BeZn4Te4Se in Imm2 | ML-r2SCAN+rVV10 | atomisation energy per atom 2.90 eV/atom
AlHf3N5 in Pnma | ML-r2SCAN meta-GGA | atomisation energy per atom 6.93 eV/atom
Ca3Cu6PdPt2 in R-3m | ML-r2SCAN meta-GGA | atomisation energy per atom 4.20 eV/atom
BiYSc2Se4 in P2/m | ML-r2SCAN meta-GGA | atomisation energy per atom 4.73 eV/atom
PRuNi6 in Pmm2 | ML-r2SCAN meta-GGA | atomisation energy per atom 4.78 eV/atom
La5In3 in I4/mcm | ML-r2SCAN meta-GGA | atomisation energy per atom 3.88 eV/atom
MgAl2GeS6 in Pna21 | ML-r2SCAN+rVV10 | atomisation energy per atom 4.26 eV/atom
La2Pt3Ga4Al in P-4m2 | ML-r2SCAN meta-GGA | atomisation energy per atom 4.99 eV/atom
CuRhP in P2_13 | ML-r2SCAN meta-GGA | atomisation energy per atom 4.61 eV/atom
N4NiRh3 in P2/m | ML-r2SCAN meta-GGA | atomisation energy per atom 4.86 eV/atom
Ag3(NbO4)2 in P-1 | ML-r2SCAN meta-GGA | atomisation energy per atom 5.04 eV/atom
Zr4MgCu2Au in R-3m | ML-r2SCAN meta-GGA | atomisation energy per atom 4.66 eV/atom
Cu6Ni2Pd7S18 in P2/m | ML-r2SCAN+rVV10 | atomisation energy per atom 4.04 eV/atom
SrAlO4 in I4_1/a | ML-r2SCAN meta-GGA | atomisation energy per atom 5.19 eV/atom
Li2In13Ga4Co in Cccm | ML-r2SCAN meta-GGA | atomisation energy per atom 2.58 eV/atom
Ti14Sb4Cl4F6 in P-1 | ML-r2SCAN+rVV10 | atomisation energy per atom 4.93 eV/atom